Neural-network predictions

- Sr2PBr (space group R-3m): ML-r2SCAN+rVV10 conduction-band effective mass 0.4 m0
- Ba18Sr10Ga6O9 (space group Fm-3m): ML-r2SCAN predicted energy band gap 0.0 eV
- amorphous SiO2-SrO-Al2O3 (28.7 mol% SrO and 6.4 mol% Al2O3, balance SiO2): ML-r2SCAN with HSE06's shift (remark: a learned potential made the glass; this method failed a lab check) predicted Tauc bandgap Eg 6.4 eV
- GaGeSe (space group R-3m): ML-r2SCAN+rVV10 (remark: without LO-TO splitting) highest optical phonon frequency at Γ 308 cm-1
- I4/mmm NbGa3(101) on P-3m1 MgO2H2(0001): ML-r2SCAN+rVV10 with HSE06 band edges (remark: this method failed a lab check) n-type Schottky barrier height 3.6 eV
- K5YMo4O16 (space group I41/a): ML-r2SCAN (remark: without LO-TO splitting) highest optical phonon frequency at Γ 948 cm-1
- CaBi2ZrS6 (space group C2/c), temperature: 300: ML-r2SCAN isotope-pure κph at T = 300 K, averaged over directions (BTE, r2SCAN) 1.2 W/(m·K)
- SnInGe2 (space group P-3m1): ML-r2SCAN Drude plasma energy ħΩ_p 3.5 eV
- ZnGaPO (space group C2): ML-r2SCAN+rVV10, quasi-harmonic to first order average linear CTE at 300 K (r2SCAN) 6 ppm/°C
- Al0.0625Ga0.9375As/Al0.625Ga0.375As0.625P0.375 on InP(110): ML-HSE06 + spin-orbit coupling (remark: this method failed a lab check) CBM of Al0.625Ga0.375As0.625P0.375 relative to Al0.0625Ga0.9375As 0.5 eV
- K3NbSe4 (space group Pnma), Pd_Se defect, in the growth that favours it most: ML-r2SCAN+rVV10 with HSE06 band edges (remark: further charges may be stable) E_form (EF at midgap) 2.0 eV
- CdSe/InAlAs (In content 56.25%) interface, (001) orientation, at the in-plane lattice constant of AlAs0.3125Sb0.6875: ML-HSE06 + spin-orbit coupling (remark: this method failed a lab check) VBM of CdSe relative to In0.5625Al0.4375As -0.6 eV